Rough figures, taken from calculations and perturbed at random

approximate HSE06 predicts that Y occupying one Hf site paired with Sc substituting for Hf at nearest-neighbour distance in polar orthorhombic HfO2 (space group Pca21) (remark: the host may rearrange around Sc_Hf–Y_Hf(0)) has a charge-neutral pair binding energy of 0.72 eV.
approximate HSE06 predicts that the nearest-neighbour pair of C on the O sublattice and the N-on-O substitution in α-Al2O3 (remark: C_O–N_O(+5) may not be converged; C_O(+6) may not be converged; N_O(+4) may not be converged) has a Fermi-level-dependent binding energy at the valence band's top of -1.27 eV.